- ScMgAuZn (F-43m): ML-r2SCAN, quasi-harmonic to first order mean linear thermal expansion coefficient at 300 K from r2SCAN 16.6 ppm/K
- FeCoB₃ (Pm): ML-r2SCAN, quasi-harmonic to first order mean linear thermal expansion coefficient at 300 K from r2SCAN 7.9 ppm/K
- Cu₃NbSb₄ (P4̄3m): ML-r2SCAN+rVV10, quasi-harmonic to first order mean linear thermal expansion coefficient at 300 K from r2SCAN 10.8 ppm/K
- Ni₂HgSnSe₄ (I4̄2m): ML-r2SCAN mean linear CTE at 300 K 8.4 ppm/K
- sodium bromide (Cmmm): ML-r2SCAN+rVV10, quasi-harmonic to first order mean linear thermal expansion coefficient at 300 K from r2SCAN 35.6 ppm/K
- Hf₁₀Sc₃P₇ (Cmmm): ML-r2SCAN, quasi-harmonic to first order mean linear thermal expansion coefficient at 300 K from r2SCAN 8.0 ppm/K
- Sr₄CaO₅ (P4₂/nbc): ML-r2SCAN mean linear CTE at 300 K 13.5 ppm/K
- Sr₂HfO₄ (C2): ML-r2SCAN, quasi-harmonic to first order mean linear thermal expansion coefficient at 300 K from r2SCAN 9.5 ppm/K
- Ca₄Pt₃Ga (R3̄m): ML-r2SCAN, quasi-harmonic to first order mean linear thermal expansion coefficient at 300 K from r2SCAN 16.8 ppm/K
- MgSc₅N₆ (P4/nbm): ML-r2SCAN, quasi-harmonic to first order mean linear thermal expansion coefficient at 300 K from r2SCAN 9.1 ppm/K
- MgFeTeO₆ (P1̄): ML-r2SCAN+U mean linear CTE at 300 K 8.2 ppm/K
- TaNbO₅ (P2₁2₁2₁): ML-r2SCAN mean linear CTE at 300 K 3.7 ppm/K
- Ti₂Al₄C₅ (I4/m): ML-r2SCAN, quasi-harmonic to first order mean linear thermal expansion coefficient at 300 K from r2SCAN 6.2 ppm/K
- Al₃Fe₆PtO₂ (Pnma): ML-r2SCAN, quasi-harmonic to first order mean linear thermal expansion coefficient at 300 K from r2SCAN 10.7 ppm/K
- Er₃ZnGa₄Pd₂Pt₂ (Cmmm): ML-r2SCAN, quasi-harmonic to first order mean linear thermal expansion coefficient at 300 K from r2SCAN 12.7 ppm/K
- CsKZn2As2 (P-3m1): ML-r2SCAN mean linear CTE at 300 K 18.4 ppm/K
- Nb₂V₃Ir (P6₃/mmc): ML-r2SCAN, quasi-harmonic to first order mean linear thermal expansion coefficient at 300 K from r2SCAN 6.1 ppm/K
- V₆MnGa (Pm3̄): ML-r2SCAN, quasi-harmonic to first order mean linear thermal expansion coefficient at 300 K from r2SCAN 8.1 ppm/K
- YMn₂Nb₄Al₂C₃ (P4̄2m): ML-r2SCAN, quasi-harmonic to first order mean linear thermal expansion coefficient at 300 K from r2SCAN 6.8 ppm/K
- Hf₁₃Sc₃Ga₂Pb₂ (Fm3̄m): ML-r2SCAN, quasi-harmonic to first order mean linear thermal expansion coefficient at 300 K from r2SCAN 8.8 ppm/K
- CsB₂C₁₂ (P6/m): ML-r2SCAN, quasi-harmonic to first order mean linear thermal expansion coefficient at 300 K from r2SCAN 8.2 ppm/K
- Y₃CrBi₃O₁₂ (P2₁): ML-r2SCAN, quasi-harmonic to first order mean linear thermal expansion coefficient at 300 K from r2SCAN 9.3 ppm/K
- Ti₃CrCo₄N₈ (P1): ML-r2SCAN, quasi-harmonic to first order mean linear thermal expansion coefficient at 300 K from r2SCAN 6.8 ppm/K
- Zn₁₁Co₆Ni₉Ge₁₂P (Fm3̄m): ML-r2SCAN, quasi-harmonic to first order mean linear thermal expansion coefficient at 300 K from r2SCAN 14.5 ppm/K
- Ti₃Hg₃B₄ (P3̄m1): ML-r2SCAN, quasi-harmonic to first order mean linear thermal expansion coefficient at 300 K from r2SCAN 12.5 ppm/K
- CsSmMgSe3 (Cmcm): ML-r2SCAN, quasi-harmonic to first order mean linear thermal expansion coefficient at 300 K from r2SCAN 20.0 ppm/K
- Nb₃Al₂P (P4₁32): ML-r2SCAN, quasi-harmonic to first order mean linear thermal expansion coefficient at 300 K from r2SCAN 7.4 ppm/K
- Mg₆ScSb₂As₃ (P1̄): ML-r2SCAN+rVV10 mean linear CTE at 300 K 13.3 ppm/K
- Sc₄Rh₂C (Fd3̄m): ML-r2SCAN, quasi-harmonic to first order mean linear thermal expansion coefficient at 300 K from r2SCAN 9.0 ppm/K
- Mg₅Ni₉Sn₅ (P4/nbm): ML-r2SCAN mean linear CTE at 300 K 16.3 ppm/K
- beryllium selenide (P4/nmm): ML-r2SCAN+rVV10 mean linear CTE at 300 K 11.4 ppm/K
- Mg₂SeO (P4̄m2): ML-r2SCAN, quasi-harmonic to first order mean linear thermal expansion coefficient at 300 K from r2SCAN 5.9 ppm/K